GeSiSe3 (C2, No. 5), temperature: 300 | ML-r²SCAN+rVV10 | mean κ_lat at 300 K with no phonon–isotope scattering (r2SCAN phonon BTE): 1.87 W/m·K
ilmenite-type calcium stannate | ML-r2SCAN | mean κ_lat at 300 K with no phonon–isotope scattering (r2SCAN phonon BTE): 12.3 W/m·K
strontium lithium nickel oxide Sr3Li4Ni6O11 (R-3m, No. 166), at 300 K | ML-r²SCAN+U | isotope-pure lattice thermal conductivity (LTC): 6.2 W/m·K
Rb7Sb5Br18Cl6 (R-3m), at 300 K | ML-r²SCAN+rVV10 | isotope-pure lattice thermal conductivity (LTC): 0.258 W/m·K
Bi2Te2S (C2/m) | ML-r²SCAN+rVV10 | mean κ_lat at 300 K with no phonon–isotope scattering (r2SCAN phonon BTE): 1.22 W/m·K
Na2HfMgSeO3 (P21/m) | ML-r²SCAN+rVV10 | mean κ_lat at 300 K with no phonon–isotope scattering (r2SCAN phonon BTE): 4.6 W/m·K
Rb2CaCeO4 (P2/m) | ML-r2SCAN | mean κ_lat at 300 K with no phonon–isotope scattering (r2SCAN phonon BTE): 3.7 W/m·K
lanthanum bismuth oxide La7BiO12 (Pa-3, No. 205), at 300 K | ML-r²SCAN+rVV10 | isotope-pure lattice thermal conductivity (LTC): 2.84 W/m·K